# Estimates from a network trained on simulations for known or invented materials

| Formula | Method | Remark | E_form [eV/atom] |
|---|---|---|---|
| amorphous Se-Si-As (16 at.% Si and 14 at.% As, balance Se) | ML-r²SCAN+D3 | a learned potential made the glass | -0.19 |